Estimates for ideal, clean interfaces

Be(0001)/TaN-terminated TaN(0001) (ε-TaN type) interface / ML-predicted r2SCAN+rVV10 (remark: this method has passed no lab check, and failed one on pairs that react) / ideal work of separation 1.9 J m⁻²
MgAl2O4(100) deposited on AlInAs2(001) [zincblende (100)] / ML-predicted r2SCAN+rVV10 / ideal work of separation 1.3 J m⁻²
Cu2GeS3(010) deposited on Y2O3(110) / ML-predicted r2SCAN+rVV10 / ideal work of separation 1.5 J m⁻²
Pt(111) deposited on CaAg(001) / ML-predicted r2SCAN+rVV10 / ideal work of separation 3.3 J m⁻²
TiSi(001) deposited on RbN3(100) / ML-predicted r2SCAN+rVV10 (remark: this method failed a lab check: work of separation) / ideal work of separation 1.1 J m⁻²
cubic TaN(100) deposited on IrAs3(100) / ML-predicted r2SCAN+rVV10 (remark: this method failed a lab check: work of separation) / ideal work of separation 1.7 J m⁻²
Mg(10-10) deposited on TmTl(111) / ML-predicted r2SCAN+rVV10 / ideal work of separation 1.6 J m⁻²
Os(0001)/C40-type VSi2(0001) interface / ML-predicted r2SCAN+rVV10 (remark: this method has passed no lab check, and failed one on pairs that react) / ideal work of separation 5 J m⁻²
Pbcn CaNb2O6(010) on Ama2 Sr2SnS4(100) / ML-predicted r2SCAN+rVV10 / ideal work of separation 0.6 J m⁻²
YOF(0001) deposited on Y2GeO5(20-1) / ML-predicted r2SCAN+rVV10 / ideal work of separation 1 J m⁻²
TiH2(101) deposited on HfIr3(110) / ML-predicted r2SCAN+rVV10 / ideal work of separation 4.3 J m⁻²
Mo2B(211) deposited on Hf5Si3(10-10) / ML-predicted r2SCAN+rVV10 / ideal work of separation 4.5 J m⁻²